# Estimates from a network trained on simulations (not simulated directly)

[ML-r2SCAN and HSE06] GdBiO3 (gadolinium bismuth oxide) (Cm): high-frequency dielectric constant ε_∞ = 4.20
[an ML model of a learned potential] Ti0.54Si0.46O1.63N0.24 glass: mass density (ρ) = 3.25 g/cc
[ML-r2SCAN+rVV10] Rb3AlSb2 (rubidium aluminum antimonide) (Ibam): m_e* = 0.221 m0
[ML-DFT (r2SCAN)] Ti3Sr in contact with a-HfO2 (remark: a learned potential made the glass): unrelaxed W_ad = 2.87 J/m2
[ML-DFT (r2SCAN)] La4Y16Mg9Sn3 (Pbam): ω_p = 1.43 eV
[ML-DFT (r2SCAN)] KNaVMoO6 (P4/nmm): modulus of rigidity (G) = 101 GPa
[ML-DD-RSH-CAM with spin-orbit coupling] Cs2CTe3O12 (R-3m): estimated VBM–CBM gap = 4.30 eV
[ML-DFT (r2SCAN)] Ga2AsP(210) surface (P4_332), from the bulk band edges: IP = 5.14 eV
[ML-r2SCAN+rVV10 with HSE06 band edges] single-layer MoSi2N4/TiTe2 interface (remark: this method failed a lab check): barrier height Φ_Bn = 1.36 eV
[ML-r2SCAN+rVV10 with HSE06 band edges] Al(110) contact on Bi2TeO6(010) (remark: this method failed a lab check): barrier height Φ_Bn = 0.12 eV
[ML-hybrid DFT (HSE06)] Mg4Ge3Sb3Mo2Pd6 (C2): estimated VBM–CBM gap = 0.00 eV
[ML-RPBE] Y7NBr12(0001) surface (R-3): RPBE E_ad(CO) = -0.49 eV
[ML-r2SCAN+rVV10 with HSE06 band edges] SrNb2O6(010) on a Bi12GeO20(110) substrate: VBM of SrNb2O6 relative to Bi12GeO20 = -1.03 eV
[ML-DFT (r2SCAN)] Hf-Sn compound Hf4Sn3 (I-43d), (100) slab: γ_surf = 1.44 J/m2
[ML-r2SCAN+rVV10 with HSE06 band edges] monolayer GeSe on Ni(100) (remark: this method failed a lab check): barrier height Φ_Bn = 0.80 eV
[ML-DFT (r2SCAN)] TaV4ZnCuRu5 (Fmm2): estimated VBM–CBM gap = 0.00 eV
[ML-r2SCAN+rVV10 with HSE06 band edges] P63mc BeO(10-10) on I-42d ZnSnAs2(100): VBM of BeO relative to ZnSnAs2 = -4.12 eV
[ML-r2SCAN with HSE06's shift] Si0.83Zr0.17O0.46N1.03 glass (remark: a learned potential made the glass; this method failed a lab check): estimated Tauc bandgap E_g = 3.61 eV
[ML-DFT (r2SCAN)] Zr-Hf compound ZrHf5 (P6/mmm): formation energy per atom = 0.01 eV per atom
[ML-DD-RSH-CAM] C7H10Al3FNO12P3 (P-1), P vacancy (remark: further charges may be stable): transition level ε(1-/0) measured from the VBM = 5.09 eV
[ML-r2SCAN+rVV10] Ni(111) deposited on CrB-structured YSi(010) (remark: this method failed a lab check): ideal work of separation = 3.00 J/m2
[ML-r2SCAN+rVV10] Cd4TeSeS2 (P-4m2): Tr(κ_L)/3 of the isotopically pure material at 300 K (BTE, r2SCAN functional) = 3.7 W m-1 K-1
[ML-DFT (r2SCAN)] Sc5B (scandium boride) (Pmmm): estimated VBM–CBM gap = 0.00 eV
[ML-DFT (r2SCAN)] Ga-Pt-In compound GaPtIn6 (P4/mmm): ω_p = 6.91 eV
[ML-DFT (r2SCAN)] SrMo2O5 (strontium molybdenum oxide) (C2/m), (112) slab: ΔE_H* (r2SCAN) = -0.56 eV
[ML-r2SCAN+U] RbNb3VCl11 (rubidium niobium vanadium chloride) (Pnma): m_e* = 19.3 m0
[ML-DFT (r2SCAN)] Al (I4/mmm), manganese dissolved at low concentration: heat of solution ΔH_sol from the pure element = -0.53 eV
[ML-DFT (r2SCAN)] crystalline Ti3Ru on amorphous HfO2 (remark: a learned potential made the glass): unrelaxed W_ad = 4.19 J/m2
[ML-HSE06+SOC] Si0.65625Ge0.34375/Si0.15625Ge0.84375 on Si0.25Ge0.75(001) (remark: this method failed a lab check): VBM of Si0.65625Ge0.34375 relative to Si0.15625Ge0.84375 = -0.33 eV
[ML-HSE06+SOC] junction between InxGa1−xSb (x = 0.1875) and GaAs1−xSbx (x = 0.8125) grown on GaSb(001) (remark: this method failed a lab check): VBM of In0.1875Ga0.8125Sb relative to GaAs0.1875Sb0.8125 = 0.09 eV
[ML-r2SCAN+rVV10 with HSE06 band edges] As2SeS2 (P2_1/c), F_Se (remark: further charges may be stable): transition level ε(0/1+) measured from the VBM = 1.08 eV
[ML-r2SCAN with HSE06 band edges] Si(111)/Ca5Au2 interface (remark: this method failed a lab check): barrier height Φ_Bn = 0.44 eV